Calculated results with some random noise added

1. m-hafnia, In_Hf–Si_Hf pair: approximate DFT-HSE06 (remark: the host may rearrange around In_Hf–Si_Hf(+1); the host may rearrange around In_Hf–Si_Hf(+2)) trap depth Ec − Et (2+/+) 5.49 eV
2. h-BN [P63/mmc], Al on B's site next to a vacancy of B: approximate DFT-HSE06 (remark: Al_B–v_B(0) has rearranged away from the named sites; v_B can rearrange into a lower defect) binding energy for Fermi energy at mid-gap (energy released on pairing) 1.15 eV
3. cubic Sc2O3 [Ia-3], Sc vacancy: approximate DFT-HSE06 (remark: the host may rearrange around v_Sc(+1)) trap level Et − Ev (+/0) 1.38 eV
4. beta-gallium(III) oxide, Al_Ga–Vac_Ga pair: approximate DFT-HSE06 (remark: Al_Ga–v_Ga can rearrange into a lower defect; v_Ga can rearrange into a lower defect) binding energy for (Al_Ga–Vac_Ga) (q = -1) formed from Al_Ga (q = 0) + Vac_Ga (q = -1) (energy released on pairing) -0.2 eV
5. monoclinic zirconium dioxide, Al_Zr–N_O pair: approximate DFT-HSE06 (remark: the host may rearrange around Al_Zr–N_O(0)) binding energy for (Al_Zr–N_O) (q = 0) formed from Al_Zr (q = -1) + N_O (q = +1) (energy released on pairing) 1.69 eV
6. bulk 2H-tungsten diselenide, Siᵢ migration, neutral charge state: approximate DFT-r2SCAN migration barrier in the (0 0 1) plane 0.65 eV
7. tetragonal STO, Gaᵢ migration, 3+ charge state: approximate DFT-HSE06 three-dimensional migration energy 0.02 eV
8. monoclinic HZO [No. 7], N_O–Sr_Hf pair, an ordered alloy: approximate DFT-HSE06 (remark: the host may rearrange around N_O–Sr_Hf(+6); N_O–Sr_Hf(+6) may not be converged; the host may rearrange around N_O(+7); N_O(+7) may not be converged; the host may rearrange around Sr_Hf(+2)) binding energy for Fermi level at the host's own trapped hole's level (energy released on pairing) -0.03 eV
9. 4H-SiC [P63mc], P on Si's site next to interstitial H: approximate DFT-HSE06 binding energy for neutral defects (energy released on pairing) 2.81 eV
10. diamond cubic silicon, C_Si–In_Si pair: approximate DFT-HSE06 trap level Et − Ev (0/-) -0.29 eV
11. diamond-cubic germanium, Naᵢ migration, 1+ charge state: approximate DFT-HSE06 three-dimensional migration energy 1.09 eV
12. cubic diamond (carbon), Al_C–Cᵢ pair: approximate DFT-HSE06 trap level Et − Ev (-/2-) 3.86 eV
13. alpha-aluminum oxide, Cl_O–Vac_O pair: approximate DFT-HSE06 (remark: the host may rearrange around Cl_O–v_O(-1); the host may rearrange around Cl_O(-1)) binding energy for (Cl_O–Vac_O) (q = -1) formed from Cl_O (q = -1) + Vac_O (q = 0) (energy released on pairing) 2.17 eV
14. α-quartz germania [No. 152], Al_Ge–F_O pair: approximate DFT-HSE06 binding energy for Fermi energy at mid-gap (energy released on pairing) 1.18 eV
15. bulk 2H-molybdenum disulphide, vacancy-mediated selenium diffusion on the sulfur sublattice, neutral charge state: approximate DFT-r2SCAN (remark: At the highest saddle the closed shell isn't the lowest electronic state; If the spin changes on the way, to 2 unpaired electrons, the barrier in r2SCAN could be as low as 2.49 eV; If the spin changes on the way, to 2 unpaired electrons, the barrier in HSE06 could be as low as 2.41 eV) migration barrier in the (0 0 1) plane 2.92 eV
16. zircon-type hafnium silicate, Cᵢ migration, 4+ charge state: approximate DFT-r2SCAN barrier to migration in the [0 0 1] direction 2.16 eV